Estimated by a model fitted to DFT

According to surrogate r²SCAN, interstitial gallium diffusion in diamond-cubic germanium (q = +3) has a migration barrier of 0.79 eV.
At the ML-predicted r²SCAN level, diffusion of the O_N-V_N complex in wurtzite gallium mononitride (q = +4) shows a migration barrier of 2.45 eV.
According to estimated r²SCAN, interstitial hydrogen diffusion in α-quartz silicon(IV) oxide (q = +1) has a migration barrier of 0.47 eV.
According to ML-predicted HSE06, interstitial silicon diffusion in rhombohedral lanthanum aluminum oxide (q = +4) has a migration barrier of 2.24 eV.